Estimated by a model fitted to DFT

surrogate HSE06 run on wurtzite GaN (P6_3mc, #186), pair made of interstitial vanadium and a F-for-N substitution (remark: shallow levels aren't counted) finished: (4+/3+) defect level below the bottom of the conduction band = 1.97 eV
surrogate r2SCAN run on SiGe, ordered as zinc blende (the real alloy is random), Pd in interstitial configuration with charge +1 finished: migration barrier = 0.32 eV
ML-r2SCAN run on LaAlO3, Sb_i with charge +1, rhombohedral finished: energy barrier for diffusion (excluding formation) = 1.07 eV
ML-HSE06 run on cubic BN, 1NN complex of the F-on-N substitution with the W_B substitutional defect (remark: shallow levels aren't counted) finished: transition level above valence band (+2/+1) = 2.28 eV
estimated HSE06 run on Si2N2O (Cmc21), Mn at an interstitial site immediately neighbouring an extra Mn atom between lattice sites (remark: shallow levels aren't counted) finished: -1/-2 level, VBM-referenced = 6.4 eV
surrogate HSE06 run on rutile SnO2, In substituting for Sn as a nearest neighbour of substitutional Mg on the Sn site (remark: shallow levels aren't counted) finished: transition level above valence band (-2/-3) = 1.96 eV
ML-estimated HSE06 run on β-Ga2O3, nearest-neighbour pair of the S_O substitutional defect and Sc on the Ga sublattice (remark: shallow levels aren't counted) finished: transition level for +2/0 relative to the VBM = 1.65 eV
surrogate HSE06 run on Hf0.5Zr0.5O2 in hafnia's polar orthorhombic form, with Hf and Zr in alternate (001) planes, interstitial Co next to interstitial F (remark: shallow levels aren't counted) finished: +2/+1 level relative to the VBM = 1.7 eV
ML-HSE06 run on polar orthorhombic HfO2, substitutional Si on the O site adjacent to Mg substituting for Hf finished: energy released by the reaction Mg_Hf(-2) + Si_O(-2) → Mg_Hf–Si_O(-4) = -0.61 eV
surrogate HSE06 run on 4H-SiC, Sb substituting for Si paired with substitutional As on the C site at nearest-neighbour distance (remark: shallow levels aren't counted) finished: ε(+2/+1) referenced to the valence band edge = 2.78 eV
surrogate HSE run on wurtzite zinc(II) oxide (P63mc), defect pair of a phosphorus-on-zinc substitution and a vanadium interstitial (remark: shallow levels aren't counted) finished: transition level above valence band (+3/+2) = 1.16 eV
ML-HSE06 run on tetragonal SrTiO3 (I4/mcm), Sr on O's site next to Y on Sr's site finished: binding energy when E_F lies at the conduction band's bottom = 0.23 eV
surrogate r2SCAN run on diamond, interstitial Ag with charge +1 finished: hopping barrier for long-range diffusion = 2.5 eV
estimated HSE06 run on α-Al2O3, 1NN complex of Hf on the Al sublattice with Sn on the Al sublattice finished: binding energy of the pair in charge state +2 = -0.41 eV
ML-predicted HSE06 run on Y3Al5O12 (Ia-3d), Sn migration by the interstitial mechanism, garnet, charge +4 finished: long-range migration barrier = 1.67 eV
ML-HSE06 run on AlAs (F-43m), Zn_int carrying total charge 0, zinc-blende finished: migration enthalpy = 0.87 eV
ML-HSE06 run on quartz-type GeO2, W_int in the +3 charge state finished: migration energy = 1.36 eV
estimated HSE06 run on 2H-WSe2, nearest-neighbour pair of the Mg_W substitutional defect and the Si-on-W substitution finished: charge-neutral pair binding energy = 0.76 eV
ML-predicted HSE06 run on zinc-blende GaP, Sc on Ga's site next to Sc on Ga's site finished: pair binding energy (Sc_Ga(0) + Sc_Ga(0) → Sc_Ga–Sc_Ga(0)) = 0.02 eV
ML-predicted HSE06 run on CdTe (F-43m), Zr_int with charge +1, zinc-blende finished: kinetic barrier to long-range diffusion = 1.29 eV
ML-estimated r2SCAN run on ZnS (F-43m), gallium migration by the interstitial mechanism, zinc-blende, charge +1 finished: diffusion barrier = 1.01 eV
ML-estimated HSE06 run on 2H-MoS2, first-neighbour pair formed by the Al_Mo substitutional defect and the Co_i defect finished: stabilization energy of the pair in Al_Mo(-2) + Co_i(+1) → Al_Mo–Co_i(-1) = 1.18 eV
estimated HSE06 run on zinc-blende GaAs, C atom occupying a Ga site paired with a N atom at an interstitial site finished: reaction energy gain for C_Ga(+1) + N_i(+1) → C_Ga–N_i(+2) = 0.85 eV
estimated HSE06 run on HfSiO4 (I41/amd), copper substituting for silicon paired with manganese at a silicon site (remark: shallow levels aren't counted) finished: ε(+3/+2) − E_V = 0.05 eV